# Surrogate-model predictions

When Sr2Sb2O7 (No. 227) (at 300 K) is calculated with ML-DFT (r2SCAN), the isotopically pure lattice thermal conductivity is 7.9 W/(m K).
We ran ML-r²SCAN+rVV10 on CsCdPuTe3 (Cmcm) (at 300 K) and found that its isotopically pure lattice thermal conductivity is 0.99 W/(m K).
We ran ML-DFT (r2SCAN) on YPSe3 (No. 33) and found that its mean lattice thermal conductivity with one isotope of each element at 300 K by the Boltzmann equation in r2SCAN is 1.13 W/(m K).
When Cs5Mg2Fe4O9 (No. 71) (at 300 K) is calculated with ML-r²SCAN+U, the isotopically pure lattice thermal conductivity is 1.49 W/(m K).
We ran ML-DFT (r2SCAN) on ordered Cd0.5Mg0.5Te (No. 115) (at 300 K) and found that its isotopically pure lattice thermal conductivity is 5.9 W/(m K).
When LaHfO2N oxynitride perovskite is calculated with ML-DFT (r2SCAN), the mean lattice thermal conductivity with one isotope of each element at 300 K by the Boltzmann equation in r2SCAN is 4.1 W/(m K).
When LaTe2 (C2/m) is calculated with ML-DFT (r2SCAN), the mean lattice thermal conductivity with one isotope of each element at 300 K by the Boltzmann equation in r2SCAN is 2.53 W/(m K).
We ran ML-r²SCAN+U on CuMoF6 (R-3) (at 300 K) and found that its isotopically pure lattice thermal conductivity is 4.4 W/(m K).
When CaB3O4(OH)3·H2O (P21/c) is calculated with ML-DFT (r2SCAN), the mean lattice thermal conductivity with one isotope of each element at 300 K by the Boltzmann equation in r2SCAN is 2.64 W/(m K).
We ran ML-DFT (r2SCAN) on Li2TaVO6 (No. 146) and found that its mean lattice thermal conductivity with one isotope of each element at 300 K by the Boltzmann equation in r2SCAN is 4.1 W/(m K).
We ran ML-r²SCAN+U+rVV10 on RbLiUCl6 (No. 163) (at 300 K) and found that its isotopically pure lattice thermal conductivity is 0.64 W/(m K).
We ran ML-r²SCAN+rVV10 on La3AgGeSe7 (No. 173) (at 300 K) and found that its isotopically pure lattice thermal conductivity is 1.59 W/(m K).
When Ba4AlInBi2S10 (No. 2) is calculated with ML-DFT (r2SCAN), the mean lattice thermal conductivity with one isotope of each element at 300 K by the Boltzmann equation in r2SCAN is 0.79 W/(m K).
When Be2SiS4 (No. 31) is calculated with ML-DFT (r2SCAN), the mean lattice thermal conductivity with one isotope of each element at 300 K by the Boltzmann equation in r2SCAN is 27.3 W/(m K).
We ran ML-r²SCAN+U on V3(PO4)2 (No. 12) (at 300 K) and found that its isotopically pure lattice thermal conductivity is 16.8 W/(m K).
When RePO5 (C2/c) is calculated with ML-DFT (r2SCAN), the mean lattice thermal conductivity with one isotope of each element at 300 K by the Boltzmann equation in r2SCAN is 8.5 W/(m K).
When Er3NbGaFe9O21 (No. 9) (temperature: 300) is calculated with ML-DFT (r2SCAN), the mean lattice thermal conductivity with one isotope of each element at 300 K by the Boltzmann equation in r2SCAN is 3.9 W/(m K).
We ran ML-DFT (r2SCAN) on ErSeF (P63/mmc) (at 300 K) and found that its isotopically pure lattice thermal conductivity is 5.9 W/(m K).
When Na2BaSi2O6 (P21) (at 300 K) is calculated with ML-DFT (r2SCAN), the isotopically pure lattice thermal conductivity is 1.35 W/(m K).
When BaAlH5 (Pbcm) (at 300 K) is calculated with ML-DFT (r2SCAN), the isotopically pure lattice thermal conductivity is 3.7 W/(m K).
We ran ML-DFT (r2SCAN) on Rb3RhO3 (No. 63) (at 300 K) and found that its isotopically pure lattice thermal conductivity is 1.39 W/(m K).
When SrMgCo(PO4)2 (P-1) (at 300 K) is calculated with ML-r²SCAN+U, the isotopically pure lattice thermal conductivity is 2.27 W/(m K).
We ran ML-r²SCAN+rVV10 on RbKNa2Se2 (No. 99) and found that its mean lattice thermal conductivity with one isotope of each element at 300 K by the Boltzmann equation in r2SCAN is 1.62 W/(m K).
We ran ML-r²SCAN+rVV10 on Cs2B6Ge3O14 (No. 164) and found that its mean lattice thermal conductivity with one isotope of each element at 300 K by the Boltzmann equation in r2SCAN is 2.87 W/(m K).